At the ML-r2SCAN+rVV10 with HSE06 band edges level, the point defect C_As in Ca3Sn2As4 [C2/c] (remark: further charges may be stable) shows a (-1/0) acceptor level above the valence band of 0.00 eV.
At the ML-DFT (r2SCAN) level, Ti2Mg3Ag9 [Cmmm] shows an estimated band-gap energy of 0.00 eV.
At the ML-DFT (r2SCAN) level, CoNi14Ga [Amm2] shows an E_f of -0.02 eV per atom.
According to ML-DFT (r2SCAN), Ti2ScAlB8 [P6/mmm] has an estimated band-gap energy of 0.00 eV.
At the ML-r2SCAN+rVV10 with HSE06 band edges level, the point defect V_Rb in RbAuS [Cmcm] (growth conditions giving the lowest defect formation energy) (remark: further charges may be stable) shows a formation energy ΔEf with the Fermi level at the center of the bandgap of 0.31 eV.
At the ML-r2SCAN+rVV10 level, a Nb (110) coating on LaInO3 (100) (orthorhombic perovskite type) (remark: this method failed a lab check) shows a work of separation of 3.06 J/m^2.
At the ML-r2SCAN+rVV10 with HSE06 band edges level, an AgMg (110) coating on CaF2 (110) (fluorite type) shows an n-SBH of 2.64 eV.
At the ML-DFT (r2SCAN) level, CaSn on amorphous Al2O3 (remark: a learned potential made the glass) shows a rigid work of separation of 1.84 J/m^2.
According to ML-r2SCAN with HSE06 band edges, V2AlC on Ge(001) (remark: this method failed a lab check) has an n-SBH of 0.52 eV.
According to ML-DFT (r2SCAN), K8Cl8O24·6H2O [P-1] has an effective mass (holes) of 26.6 mₑ.
According to ML-r2SCAN+D3, amorphous antimony-selenium-sulfur (17 at.% Sb, 69 at.% Se and 14 at.% S) (remark: a learned potential made the glass) has an estimated Eg excluding tail states of 1.22 eV.
At the ML-HSE06 + SOC level, InAs0.8125Sb0.1875/Al0.3125Ga0.6875Sb on In0.625Al0.375Sb(001) (remark: this method failed a lab check) shows a CBO (Al0.3125Ga0.6875Sb − InAs0.8125Sb0.1875) of 0.94 eV.